Estimated by a model fitted to DFT

- hexagonal TaGe₂(101̄0)/orthorhombic Ni₃B(010) stack: estimated r2SCAN+rVV10 W_sep 4.4 J/m2
- hexagonal Ni₃N(101̄1)/hexagonal TaB₂(101̄1) stack: estimated r2SCAN+rVV10 W_sep 4.6 J/m2
- Fm-3m MgSe(100) on Pbam Bi2Al4O9(100): estimated r2SCAN+rVV10 W_sep 0.2 J/m2
- trigonal TiTe₂(0001)/orthorhombic Ag₂GeS₃(110) stack: estimated r2SCAN+rVV10 (remark: this method failed a lab check: work of separation) W_sep 0.2 J/m2
- P4/mmm Ba2Nb5O9(001) on R-3m B13C2(01-15): estimated r2SCAN+rVV10 W_sep 1.6 J/m2
- tetragonal V₃B₂(100)/cubic Na₂S(110) stack: estimated r2SCAN+rVV10 (remark: this method failed a lab check: work of separation) W_sep 1.5 J/m2
- trigonal Ag₂BaS₂(101̄1)/orthorhombic BeAl₂O₄(100) stack: estimated r2SCAN+rVV10 W_sep 1.3 J/m2
- P63/mmc NiAs(10-10) on P42/nmc ZrO2(001): estimated r2SCAN+rVV10 (remark: this method failed a lab check: work of separation) W_sep 0.4 J/m2
- hexagonal Ti₂GaN(0001)/cubic HfRu(111) stack: estimated r2SCAN+rVV10 W_sep 4.9 J/m2
- hexagonal Ti(101̄1)/trigonal Ba₃MgNb₂O₉(011̄1) stack: estimated r2SCAN+rVV10 (remark: this method failed a lab check: work of separation) W_sep 3.1 J/m2
- Fm-3m CaTe(100) on Immm CsO(010): estimated r2SCAN+rVV10 W_sep 0.5 J/m2
- C2/m NbTe2(20-1) on P-6m2 ZrTe(11-20): estimated r2SCAN+rVV10 W_sep 1.2 J/m2
- cubic TbAs(100)/cubic Ge(111) stack: estimated r2SCAN+rVV10 (remark: this method failed a lab check: work of separation) W_sep 1.1 J/m2
- tetragonal NbIr(101)/tetragonal Ba₂SnO₄(001) stack: estimated r2SCAN+rVV10 (remark: this method failed a lab check: work of separation) W_sep 1.4 J/m2
- cubic ErMg(111)/cubic CaF₂(110) stack: estimated r2SCAN+rVV10 (remark: this method failed a lab check: work of separation) W_sep 1 J/m2
- Al(001)/polar orthorhombic hafnia-type HfO₂(210) stack: estimated r2SCAN+rVV10 (remark: this method failed a lab check: a work of adhesion's change between two substrates) W_sep 1.3 J/m2